# Learned estimates of DFT results for possibly hypothetical materials

(Zr,Ba)Ox-inserted amorphous SiO₂/HfO₂ (inserted cations: 75% Zr, 25% Ba) by ML-r2SCAN (remark: a learned potential made the glass; this method failed a lab check; the HfO2 is largely crystalline) -> shift in threshold voltage -0.53 V
amorphous SiO2/HfO2 with an oxide layer of 75% Ti and 25% Sr by ML-r2SCAN (remark: a learned potential made the glass; this method failed a lab check; the HfO2 is largely crystalline) -> shift in threshold voltage -0.39 V